Machine-learning estimates, not calculations

CdTe, tantalum hopping between interstitial positions, q=+1
functional: surrogate HSE
migration barrier: 1.04 eV

InP, rhenium hopping between interstitial positions, q=+3
functional: ML-predicted r²SCAN
migration barrier: 1.51 eV

HfO2 (P21/c), Mn migration by the interstitial mechanism, monoclinic, charge 0
functional: estimated r²SCAN
migration barrier: 2.41 eV

GaN, gallium-vacancy-assisted migration of gallium-site tungsten, q=-2
functional: ML-r²SCAN
migration barrier: 2.76 eV

Mo, molybdenum-vacancy-assisted migration of molybdenum-site nitrogen
functional: ML-predicted r²SCAN
migration barrier: 1.48 eV

GeO2 (P42/mnm), bromine hopping between interstitial positions, rutile, q=+1
functional: ML-predicted HSE
migration barrier: 0.65 eV

AlAs, arsenic-vacancy-assisted migration of arsenic-site oxygen, q=-2
functional: estimated r²SCAN
migration barrier: 2.69 eV

SnO (P4/nmm), arsenic hopping between interstitial positions, tetragonal, q=+1
functional: ML-predicted r²SCAN
migration barrier: 0.92 eV

BeO (P63mc), ruthenium hopping between interstitial positions, wurtzite, q=+3
functional: estimated r²SCAN
migration barrier: 2.22 eV

Y2O3 (Ia-3), yttrium-vacancy-assisted migration of yttrium-site tungsten, bixbyite, q=0
functional: ML-predicted HSE
migration barrier: 3.42 eV

SiC (P63mc), carbon-vacancy-assisted migration of carbon-site nitrogen, 4H, q=+3
functional: ML-predicted HSE
migration barrier: 4.39 eV

ZnTe, palladium hopping between interstitial positions, q=0
functional: ML-estimated r²SCAN
migration barrier: 0.37 eV

ZnO, titanium hopping between interstitial positions, q=+4
functional: ML-predicted HSE
migration barrier: 1.5 eV

NiSi (Pnma), nickel-vacancy-assisted migration of nickel-site tungsten, orthorhombic
functional: ML-predicted r²SCAN
migration barrier: 2.68 eV

C (Fd-3m), carbon-vacancy-assisted migration of carbon-site iron, diamond-cubic, q=+2
functional: ML-predicted r²SCAN
migration barrier: 8.6 eV

CoSi2 (Fm-3m), silicon-vacancy-assisted migration of silicon-site hafnium, fluorite-type
functional: ML-r²SCAN
migration barrier: 2.24 eV